Estimates for ideal, clean interfaces

When trigonal Ta2C(01-11) on a tetragonal Y2BiO2(001) substrate is calculated with ML-predicted r2SCAN+rVV10, the work of separation is 2.35 J/m².

When Y(0001) in contact with Ga-ended Ti2GaC(0001) is calculated with ML-predicted r2SCAN+rVV10 (remark: this method has passed no lab check, and failed one on pairs that react), the work of separation is 3.2 J/m².

When Sn(100) in contact with Si-ended CoSi(111) is calculated with ML-predicted r2SCAN+rVV10 (remark: this method has passed no lab check, and failed one on pairs that react), the work of separation is 2.16 J/m².

We ran ML-predicted r2SCAN+rVV10 on β-Ta2N(0001) on a CsCl-type NdHg(111) substrate and found that its work of separation is 3.32 J/m².